Estimates, from a fitted model

# ML-estimated energy gap [electron volts]; ML-estimated highest Γ-point phonon frequency [cm⁻¹]; ML-estimated isotropic shear modulus [GPa]
NaAl2SbTe5, 1.3 346 10.5
Na3GaN2, 1.7 585 34.5
Zn0.9Ge0.1Se0.94S0.06, 2.4 285 27.2
CdCr1.6In0.4S4, 1.6 384 31.3
RbTa2.7Nb0.3Ir2O12, 1.8 938 60
Cu7GeSe5Cl, 1.3 291 21.9
AlH3N2, 5.2 3223 24.4
SrY0.95Ho0.05CuTe3, 1.4 173 20.0
Na3Tb2Fe3O9, 2.0 652 56
H8SO12, 5.4 3419 5.8
K2Ge2Cd3S8, 2.9 419 13.5
Hg3SeS2, 0.67 291 15.8
Sb2Se2O0.3S0.7, 1.2 408 16.1
RbAg4S3, 1.3 269 12.8
K2.4Rb0.6LaCl6, 6.4 254 8.1
Ni(GeP)3, 0.74 389 56
TeSnIn5As3, 0.29 223 23.3
Ca2CuTeO6, 2.7 751 58
SrRu0.67Mn0.33O3, 0.56 692 60
CsSbS2O7, 4.7 1145 11.9
Mg2.4Sc0.6CrN4, 2.0 854 69
BaGeTeO6 (No. 163), 4.5 711 47.1
NaAuS, 2.3 326 11.8
Fe0.75Mn0.25ZnMo3O8, 1.2 799 62